amorphous Al65As31Ti4 oxide | ML-r2SCAN with HSE06's shift (remark: a learned potential made the glass; this method failed a lab check) | estimated Tauc optical gap 4.6 eV
amorphous silicon germanium oxynitride (Ge/(Si+Ge) = 0.42, N/(N+O) = 0.11) | ML-r2SCAN with HSE06's shift (remark: a learned potential made the glass; this method failed a lab check) | estimated Tauc optical gap 4.9 eV
amorphous silicon aluminum barium oxynitride (Al/(Si+Al+Ba) = 0.25, Ba/(Si+Al+Ba) = 0.18, N/(N+O) = 0.32) | ML-r2SCAN with HSE06's shift (remark: a learned potential made the glass; this method failed a lab check) | estimated Tauc optical gap 5.0 eV
amorphous silicon aluminum yttrium oxynitride (Al/(Si+Al+Y) = 0.35, Y/(Si+Al+Y) = 0.06, N/(N+O) = 0.7) | ML-r2SCAN with HSE06's shift (remark: a learned potential made the glass; this method failed a lab check) | estimated Tauc optical gap 4.6 eV
amorphous Si0.63Na0.27Mg0.1O1.5 | ML-r2SCAN with HSE06's shift (remark: a learned potential made the glass; this method failed a lab check) | estimated Tauc optical gap 6.0 eV
amorphous Al0.67Si0.22W0.11O1.78 | ML-r2SCAN with HSE06's shift (remark: a learned potential made the glass; this method failed a lab check) | estimated Tauc optical gap 4.6 eV
amorphous Si58Ni24Ge18 oxide | ML-r2SCAN with HSE06's shift (remark: a learned potential made the glass; this method failed a lab check) | estimated Tauc optical gap 5.3 eV
amorphous La0.53Nb0.28Si0.19O1.88 | ML-r2SCAN with HSE06's shift (remark: a learned potential made the glass; this method failed a lab check) | estimated Tauc optical gap 4.8 eV
amorphous hafnium gallium oxynitride (Ga/(Hf+Ga) = 0.39, N/(N+O) = 0.33) | ML-r2SCAN with HSE06's shift (remark: a learned potential made the glass; this method failed a lab check) | estimated Tauc optical gap 3.6 eV
amorphous silicon boron oxynitride (B/(Si+B) = 0.46, N/(N+O) = 0.45) | ML-r2SCAN with HSE06's shift (remark: a learned potential made the glass; this method failed a lab check) | estimated Tauc optical gap 5.1 eV
amorphous Sb34Se39S17Te10 | ML-r2SCAN with HSE06's shift (remark: a learned potential made the glass; this method failed a lab check) | estimated Tauc optical gap 1.2 eV
amorphous Hf95Si5 oxynitride with 16% N | ML-r2SCAN with HSE06's shift (remark: a learned potential made the glass; this method failed a lab check) | estimated Tauc optical gap 4.2 eV